Rough figures, taken from calculations and perturbed at random.

For the migration barrier for 3D diffusion of the boron–vacancy pair moving on the scandium sublattice in bixbyite Sc₂O₃ (-3 charge state), approximate r2SCAN yields 2.59 eV.
The predicted energy difference ΔE (Ge site in the bulk-like region of Si₀.₇₅Ge₀.₂₅ minus main interfacial site) for Tl substituting for Ge or Si at the Si/Si₀.₇₅Ge₀.₂₅(001) interface (1.66·10¹⁴ at./cm²) (remark: the alloy is an ordered stand-in), using approximate r2SCAN, is 0.1 eV.
Applied to Cl migration by the vacancy mechanism in SnO2 (P42/mnm, rutile, on O's site, paired with a vacancy of O, charge +3), approximate r2SCAN gives the highest transition state energy for dopant hopping as about 1.63 eV.
Modelling Liᵢ migration in θ-Al₂O₃ (+1 charge state) with approximate r2SCAN, one finds that the barrier to migration in the [0 1 0] direction is 0.2 eV.
Density functional theory with approximate HSE06+SOC puts the Ev(first layer) - Ev(second layer) for the In₀.₅Al₀.₅P/In₀.₁₂₅Al₀.₃₇₅Ga₀.₅As heterojunction on a (110) GaAs substrate at -0.6 eV.
Checked the approximate r2SCAN barrier to migration in the [0 0 1] direction for Agᵢ migration in α-quartz SiO₂ (+1 charge state) and got 0.2 eV.
The approximate r2SCAN data give the upper bound to the energy barrier for migration in three dimensions for the zirconium–vacancy pair moving on the aluminum sublattice in θ-Al₂O₃ (-2 charge state) as 3.4 eV.
Note that the approximate HSE06 binding energy (neutral defects, isolated defects minus complex) for the complex formed by a silicon-for-indium substitution and a fluorine-for-oxygen substitution in bixbyite In₂O₃ (Ia-3, no. 206) is about 0.31 eV.
